At the ML-HSE06 + spin-orbit coupling level, Al0.6875Ga0.3125As/ZnS0.375Se0.625 on Si0.1875Ge0.8125(001) (remark: this method failed a lab check) shows a VBM of Al0.6875Ga0.3125As relative to ZnS0.375Se0.625 of 0.76 eV. According to ML-HSE06 + spin-orbit coupling, the junction between Si0.78125Ge0.21875 and Si0.875Sn0.125 (substrate: Si0.25Ge0.75(001)) (remark: this method failed a lab check) has a VBM of Si0.78125Ge0.21875 relative to Si0.875Sn0.125 of -0.03 eV. At the ML-HSE06 + spin-orbit coupling level, the junction between GaAs0.5P0.5 and Hg0.125Mg0.875S (substrate: GaAs(001)) (remark: this method failed a lab check) shows a VBM of GaAs0.5P0.5 relative to Hg0.125Mg0.875S of 1.91 eV. According to ML-HSE06 + spin-orbit coupling, the junction between In0.8125Ga0.1875As and Cd0.8125Mg0.1875S (substrate: InAs(110)) (remark: this method failed a lab check) has a VBM of In0.8125Ga0.1875As relative to Cd0.8125Mg0.1875S of 1.37 eV. According to ML-HSE06 + spin-orbit coupling, the junction between GaSb and Al0.75Ga0.25As0.25Sb0.75 (substrate: InAs(001)) (remark: this method failed a lab check) has a VBM of GaSb relative to Al0.75Ga0.25As0.25Sb0.75 of 0.45 eV. According to ML-HSE06 + spin-orbit coupling, the junction between InP and AlAs0.5Sb0.5 (substrate: GaSb(001)) (remark: this method failed a lab check) has a VBM of InP relative to AlAs0.5Sb0.5 of -0.27 eV. At the ML-HSE06 + spin-orbit coupling level, In0.25Ga0.75As0.75Sb0.25/In0.875Al0.125As0.0625P0.9375 on InP(001) (remark: this method failed a lab check) shows a VBM of In0.25Ga0.75As0.75Sb0.25 relative to In0.875Al0.125As0.0625P0.9375 of 0.71 eV. At the ML-HSE06 + spin-orbit coupling level, the junction between Ge and Si0.65625Ge0.28125Sn0.0625 (substrate: Si0.75Ge0.25(110)) (remark: this method failed a lab check) shows a VBM of Ge relative to Si0.65625Ge0.28125Sn0.0625 of 0.54 eV. According to ML-HSE06 + spin-orbit coupling, the junction between AlAs0.8125Sb0.1875 and AlP (substrate: In0.1875Al0.8125P(001)) (remark: this method failed a lab check) has a VBM of AlAs0.8125Sb0.1875 relative to AlP of 0.99 eV. According to ML-HSE06 + spin-orbit coupling, the junction between AlP and Zn0.3125Cd0.6875S0.75Se0.25 (substrate: GaAs(001)) (remark: this method failed a lab check) has a VBM of AlP relative to Zn0.3125Cd0.6875S0.75Se0.25 of 0.43 eV. At the ML-HSE06 + spin-orbit coupling level, the junction between In0.3125Ga0.6875As0.1875Sb0.8125 and In0.4375Al0.5625As0.5Sb0.5 (substrate: GaSb(110)) (remark: this method failed a lab check) shows a VBM of In0.3125Ga0.6875As0.1875Sb0.8125 relative to In0.4375Al0.5625As0.5Sb0.5 of 0.49 eV. At the ML-HSE06 + spin-orbit coupling level, the junction between GaAs0.625Sb0.375 and In0.5Ga0.5As0.8125P0.0625Sb0.125 (substrate: InP(001)) (remark: this method failed a lab check) shows a VBM of GaAs0.625Sb0.375 relative to In0.5Ga0.5As0.8125P0.0625Sb0.125 of 0.20 eV. According to ML-HSE06 + spin-orbit coupling, the junction between In0.3125Ga0.6875As0.5Sb0.5 and In0.3125Al0.6875As0.5P0.5 (substrate: GaAs(110)) (remark: this method failed a lab check) has a VBM of In0.3125Ga0.6875As0.5Sb0.5 relative to In0.3125Al0.6875As0.5P0.5 of 1.34 eV. At the ML-HSE06 + spin-orbit coupling level, the junction between GaAs0.375Sb0.625 and In0.125Ga0.875As0.4375Sb0.5625 (substrate: InP(001)) (remark: this method failed a lab check) shows a VBM of GaAs0.375Sb0.625 relative to In0.125Ga0.875As0.4375Sb0.5625 of 0.01 eV. According to ML-HSE06 + spin-orbit coupling, the junction between Al0.6875Ga0.3125As and In0.3125Al0.6875P (substrate: GaAs(001)) (remark: this method failed a lab check) has a VBM of Al0.6875Ga0.3125As relative to In0.3125Al0.6875P of 0.44 eV. At the ML-HSE06 + spin-orbit coupling level, the junction between AlAs and In0.8125Ga0.1875P (substrate: GaAs(001)) (remark: this method failed a lab check) shows a VBM of AlAs relative to In0.8125Ga0.1875P of -0.18 eV.